formula	theory	density [g/cm³]
amorphous Sb oxynitride with 29% N	an ML model of a learned potential	5.08
amorphous Al0.7Ta0.3O1.8	an ML model of a learned potential	4.78
amorphous Al0.6Si0.23Sr0.17O1.53	an ML model of a learned potential	3.02
amorphous lanthanum silicon titanium oxynitride (La0.48Si0.47Ti0.05O1.461N0.199)	an ML model of a learned potential	4.66
amorphous Si13Te87	an ML model of a learned potential	5.24
amorphous Ga71Y24Ta5 oxynitride with 26% N	an ML model of a learned potential	4.90
amorphous Si0.46Sr0.44Sc0.1O1.51	an ML model of a learned potential	3.55
amorphous silicon yttrium titanium oxynitride (Si0.65Y0.27Ti0.08O1.032N0.556)	an ML model of a learned potential	3.49
amorphous Sr42As30Sc22Y6 oxynitride with 40% N	an ML model of a learned potential	4.25
amorphous La51Al25Sb24 oxide	an ML model of a learned potential	5.15
amorphous Te0.39As0.28Ge0.21Se0.07Sb0.05	an ML model of a learned potential	5.13
amorphous As39Si7Se54	an ML model of a learned potential	3.99
amorphous Sb0.86As0.09Se0.05	an ML model of a learned potential	5.80
amorphous Ge0.49Te0.46Ga0.05	an ML model of a learned potential	5.31
amorphous Si94Sr6 oxynitride with 36% N	an ML model of a learned potential	2.71
amorphous lanthanum silicon oxynitride (La0.51Si0.49O1.617N0.085)	an ML model of a learned potential	4.67
amorphous silicon tantalum yttrium oxynitride (Si0.52Ta0.41Y0.07O1.98N0.126)	an ML model of a learned potential	4.52
amorphous Se0.33As0.28S0.21Si0.18	an ML model of a learned potential	3.15
amorphous As26Sb14Si11S43Se6	an ML model of a learned potential	3.31
amorphous silicon aluminum yttrium oxynitride (Si0.73Al0.22Y0.05O1.266N0.4)	an ML model of a learned potential	2.72
amorphous Te0.43As0.25Se0.24Si0.08	an ML model of a learned potential	4.74
amorphous Al52Se36Mg12 oxide	an ML model of a learned potential	3.28
amorphous Te0.77Sc0.18Y0.05O1.89	an ML model of a learned potential	4.56
amorphous Te0.79Ge0.21	an ML model of a learned potential	5.38